Machine-learning estimates

Q: What does ML-HSE06 + SOC give for an In0.75Ga0.25As0.5625P0.4375/InP0.8125As0.1875 heterostructure (substrate: In0.35Ga0.65As(001))?
A: The estimated energy gap of InAs0.1875P0.8125 is 1.2 eV.

Task: estimate the ML-r2SCAN+rVV10 result for NaLiCd2Al2F12 (P321).
Answer: C44 32 GPa

Task: estimate the ML-r²SCAN result for CsSc6Te8 (P-3).
Answer: cohesive energy per atom 4.3 eV per atom

Task: estimate the ML-r²SCAN result for CaPtFe6 (P4/mmm).
Answer: reflectance at the dip 50 %

Task: estimate the ML-r2SCAN+rVV10 shifted to the HSE06 gap result for C10H16N6O6 (P21/c).
Answer: limiting efficiency of a 0.5-micrometre-thick solar cell based on the direct absorption spectrum 0 %

Q: What does ML-r2SCAN + SOC give for AlAgTeS3 (Cc)?
A: The conduction-band spin-splitting constant α is 0.514 eV Å.

Task: estimate the ML-HSE06 + SOC result for a Cd0.375Hg0.625Te/Zn0.5625Hg0.4375Te heterostructure (substrate: CdTe(001)).
Answer: estimated energy gap of Hg0.625Cd0.375Te 0.17 eV

Task: estimate the ML-r2SCAN shifted to the HSE06 gap result for CaFeF5 (P-1).
Answer: refractive index in the long-wavelength limit 1.47

Q: What does ML-r2SCAN+rVV10 give for orthorhombic inverse perovskite Sr3SiO(010) on a body-centered cubic molybdenum(110) substrate?
A: The minimum distance across the interface d_min is 2.1 Å.

Q: What does ML-r2SCAN+rVV10 shifted to the HSE06 gap give for InSbSe3 (Pnma)?
A: The birefringence (λ = 589 nm) is 0.5.

Task: estimate the ML-r2SCAN and r2SCAN+rVV10 result for Ac7LaH8I16 (P21/m).
Answer: Δn 0.04

Task: estimate the ML-r²SCAN result for TiPt7Ge2 (I4/mmm).
Answer: small-sphere absorption in water over the 700–1350 nm range 3.3 μm²/μm³

Q: What does ML-r2SCAN+rVV10 and r2SCAN give for KTmZrSe4 (Pnma)?
A: The C44 is 21 GPa.

Task: estimate the ML-r2SCAN+rVV10 result for Sr2ZnSbP (P21/m).
Answer: vibrational free energy at 600 K -195 meV/atom

Q: What does ML-r²SCAN give for Pd6In2Sn (P-62m)?
A: The v_m is 1.9 km/s.

Q: What does ML-r²SCAN give for Y4TiS3 (P63/mmc)?
A: The K/G is 1.7.

Task: estimate the ML-r²SCAN result for Sr2YZn6 (P6/mmm).
Answer: imaginary part of the interband dielectric function at 1.5 eV 16

Q: What does ML-r2SCAN+U give for Sr2ReSnO6 (I4/m)?
A: The in-plane (ab) hole effective mass is 2.2 m_e.

Task: estimate the ML-r2SCAN + SOC result for NH4Zn4(NH3)(VO4)3 (P-1).
Answer: valence-band spin-splitting strength α_v 0.000 eV Å

Task: estimate the ML-r²SCAN result for TiZrZnAl (P-6m2).
Answer: imaginary part of the interband dielectric function at 2 eV 18

Task: estimate the ML-r²SCAN result for MgTiNi2Sn2 (I-42d).
Answer: vibrational zero-point energy 34 meV/atom

Task: estimate the ML-r²SCAN result for Cu3VTeO3 (R3m) (300 K).
Answer: κ_L along c 2.0 W/m·K

Task: estimate the ML-r²SCAN result for Sr2SnIrO6 (P21/c).
Answer: specific heat at constant volume at 298 K 0.35 J/g·K

Q: What does ML-HSE06 give for MnTe6O13 (R-3)?
A: The estimated E_g^dir is 3.7 eV.

Task: estimate the ML-r2SCAN+rVV10 result for B2 NdZn(100) on a cubic magnesium selenide (100) substrate.
Answer: minimum distance across the interface d_min 2.8 Å

Q: What does ML-r2SCAN+rVV10 give for CaIn2P (I-4m2)?
A: The D(E_F) with spin-orbit interaction is 0.28 per eV per atom.

Task: estimate the ML-r²SCAN result for V2CaOsO6 (P21/c).
Answer: ρλ along the worst axis 271 ×10⁻¹⁶ Ω m²

Q: What does ML-r2SCAN+rVV10 give for V3SnGeS5 (Pmn21)?
A: The E_coh (SOC) is 4.6 eV per atom.

Task: estimate the ML-r²SCAN result for La2ThGe3PdRu3 (Pmm2).
Answer: lowest plasmon frequency 14 eV

Task: estimate the ML-r2SCAN+rVV10 with HSE06 band edges result for the tetragonal CoPt(100)/scheelite-type SrZnF4(101) interface (remark: this method failed a lab check).
Answer: p-type SBH 5.3 eV

Q: What does ML-r²SCAN give for Hf12Pa8Ga5Sb10 (I4/mcm)?
A: The imaginary dielectric function ε_2(633 nm) is 20.

Q: What does ML-r²SCAN give for Mn4Rh2N3 (Amm2)?
A: The maximum local moment m_max is 3.4 μB.